Predictions of a model fitted to DFT for possibly hypothetical materials:

When glassy In$_{29.8}$Ti$_{10.5}$O$_{47.8}$N$_{11.9}$ is calculated with ML-r2SCAN+rVV10 (remark: a learned potential made the glass), the modulus of elasticity is 112 GPa.
When a (0 1 1) slab of Sr$_{2}$InSb$_{2}$F (P2$_{1}$2$_{1}$2$_{1}$, no. 19) is calculated with ML-r2SCAN+rVV10, the surface energy is 0.66 J/m².
When VMo$_{3}$Ir$_{8}$ (P4mm, no. 99) is calculated with ML-r2SCAN, the plasma frequency is 5.69 eV.
We ran ML-r2SCAN+U and PBEsol+U on LaVOS$_{2}$ (C2/m, no. 12) and found that its ε$_{s}$ is 23.5.
When Cu$_{2}$H$_{6}$RhC$_{4}$N$_{7}$ (P2$_{1}$, no. 4) is calculated with ML-r2SCAN+rVV10, the electron band mass is 2.28 m_0.
When the titanium nitride (100)–single-layer tungsten diselenide interface is calculated with ML-r2SCAN+rVV10, the energy per unit area to separate the interface into unrelaxed slabs is 0.64 J/m².
We ran ML-r2SCAN on ThOSe (thorium oxyselenide) (P4/nmm, no. 129) (300 K) and found that its isotopically pure lattice thermal conductivity is 7.2 W/mK.
We ran ML-r2SCAN on MgAl2Zn5Te2S7 (P21) and found that its hole mass is 1.14 m_0.
We ran ML-HSE06 on KCuZrTeO$_{2}$ (Cmcm, no. 63) and found that its predicted VBM–CBM gap is 0.92 eV.
We ran ML-r2SCAN on a (1 1 0) slab of Ge$_{2}$BAs (I$\bar{4}$2d, no. 122) (from the bulk band edges) and found that its E$_{vac}$ − E$_{VBM}$ is 4.75 eV.
We ran ML-r2SCAN on Sc6IrGa2 (Immm) and found that its heat of formation is -0.60 eV atom⁻¹.
We ran ML-HSE06 on a (01$\bar{1}$2) slab of Tl$_{2}$InSbSe$_{4}$ (R$\bar{3}$m, no. 166) (from the bulk band edges) and found that its E$_{vac}$ − E$_{VBM}$ is 4.64 eV.